Surrogate-model predictions

At the estimated r2SCAN+rVV10 level, the cubic Sr₃SnO(100)/cubic LaH₂(111) interface shows an ideal work of separation (W_sep) of 1.26 J m-2.
According to estimated r2SCAN+rVV10, the γ-AgI(110)/chalcopyrite ZnSnSb₂(110) interface has an ideal work of separation (W_sep) of 0.69 J m-2.
At the estimated r2SCAN+rVV10 level, the cubic MgAu(111)/hexagonal Ho(0001) interface shows an ideal work of separation (W_sep) of 2.83 J m-2.
At the estimated r2SCAN+rVV10 level, Pm-3m KMgF3(100) on Fm-3m LiI(100) shows an ideal work of separation (W_sep) of 0.4 J m-2.
At the estimated r2SCAN+rVV10 level, the cubic Sc₃InN(110)/tetragonal AcOBr(001) interface (remark: this method failed a lab check: work of separation) shows an ideal work of separation (W_sep) of 0.48 J m-2.
At the estimated r2SCAN+rVV10 level, the tetragonal Mo₅Si₃(110)/cubic NaCl(110) interface (remark: this method failed a lab check: work of separation) shows an ideal work of separation (W_sep) of 0.68 J m-2.
At the estimated r2SCAN+rVV10 level, the α2-Ti₃Al(20-21)/α-Pt₂Si(112) interface shows an ideal work of separation (W_sep) of 4.08 J m-2.
At the estimated r2SCAN+rVV10 level, the orthorhombic V₂C(111)/tetragonal Mo₅Si₃(110) interface shows an ideal work of separation (W_sep) of 4.41 J m-2.